Predictions of a model fitted to DFT for materials that may not exist (not first-principles results):

Calculations on K$_{2}$O$_{6}$PdTe [P$\bar{3}$m1] with ML-r²SCAN yield a predicted band gap E$_{g}$ of 2.38 eV. Calculations on a film of Al$_{0.8}$La$_{0.2}$O$_{1.5}$ on Si$_{3}$Ge with ML-r2SCAN with hybrid band edges (remark: a learned potential made the glass; this method failed a lab check) yield a conduction band discontinuity (Al$_{0.8}$La$_{0.2}$O$_{1.5}$ relative to Si$_{3}$Ge) of 2.09 eV. Calculations on AgAl$_{2}$LaO$_{14}$Ta$_{2}$Ti$_{2}$ [P2$_{1}$] with ML-r²SCAN (remark: without LO-TO splitting) yield a highest phonon wavenumber at q = 0 (without LO–TO splitting) of 902 cm-1. Calculations on LiPo$_{4}$Te$_{3}$ [Pm$\bar{3}$m] with ML-r2SCAN+rVV10 yield a predicted band gap E$_{g}$ of 0.00 eV. Calculations on a (201)-oriented surface of CdSb$_{2}$ [Pna2$_{1}$] (from the bulk band edges) with ML-HSE06 yield an IP of 4.83 eV. Calculations on a neutral In vacancy in BiInS2 [P-3m1] (In-rich) with ML-r2SCAN+rVV10 yield a formation energy of 0.72 eV. With ML-HSE06, we obtain for In3SnTe4 [I4/mmm] a predicted band gap E$_{g}$ of 0.00 eV. Calculations on VIr$_{3}$(100) [Pm$\bar{3}$m] deposited on MgGeO$_{3}$(110) [C2/c] with ML-r2SCAN+rVV10 (remark: this method failed a lab check) yield a separation work of 1.73 J/m2.